Estimated by a model fitted to DFT

HfO₄Si (I4₁/amd), Al dopant on a Hf site complexed with a Zr dopant on a Si site
functional: estimated DFT-HSE06
pairing energy (energy released on pairing) for neutral pair from neutral constituents: 0.64 eV

hexagonal BN, N vacancy complexed with interstitial Cl
functional: ML-predicted DFT-HSE06
pairing energy (energy released on pairing) for EF at midgap: 3.02 eV

4H-CSi (P6₃mc), As dopant on a Si site complexed with a Nb dopant on a Si site
functional: ML-predicted DFT-HSE06
pairing energy (energy released on pairing) for As_Si⁺¹ + Nb_Si⁻¹ → (As_Si-Nb_Si)⁰: 0.51 eV

β-Si3N4 (P63/m), B on Si's site next to Fe on Si's site
functional: surrogate DFT-HSE06
pairing energy (energy released on pairing) for B_Si⁻¹ + Fe_Si⁰ → (B_Si-Fe_Si)⁻¹: 0.38 eV

monoclinic HfO₂, Te dopant on an O site complexed with interstitial Co
functional: ML-DFT-HSE06
pairing energy (energy released on pairing) for Te_O⁺⁶ + Coᵢ⁺² → (Te_O-Coᵢ)⁺⁸: -2.04 eV

zinc-blende GaSb (F-43m), As on Sb's site next to Zn on Ga's site
functional: ML-predicted DFT-HSE06
pairing energy (energy released on pairing) for neutral pair from neutral constituents: 0.08 eV

wurtzite AlN, As dopant on a N site complexed with interstitial Co
functional: estimated DFT-HSE06
pairing energy (energy released on pairing) for neutral pair from neutral constituents: 0.48 eV

zinc-blende AlAs (F-43m), In on Al's site next to interstitial H
functional: ML-DFT-HSE06
pairing energy (energy released on pairing) for In_Al⁰ + Hᵢ⁻¹ → (In_Al-Hᵢ)⁻¹: 0.09 eV

N₂OSi₂ (Cmc2₁), Nb dopant on a Si site complexed with a Se dopant on an O site
functional: estimated DFT-HSE06
pairing energy (energy released on pairing) for EF at midgap: 0.6 eV

cubic AsB, Ba dopant on a B site complexed with interstitial N
functional: ML-predicted DFT-HSE06
pairing energy (energy released on pairing) for Ba_B⁻¹ + Nᵢ⁻¹ → (Ba_B-Nᵢ)⁻²: -0.19 eV

zinc-blende InP (F4̄3m), Ti dopant on an In site complexed with interstitial Cr
functional: ML-estimated DFT-HSE06
pairing energy (energy released on pairing) for EF at the VBM: -0.5 eV

Cu2O (Pn-3m), Ga on Cu's site next to a vacancy of Cu
functional: ML-estimated DFT-HSE06
pairing energy (energy released on pairing) for neutral pair from neutral constituents: 1.84 eV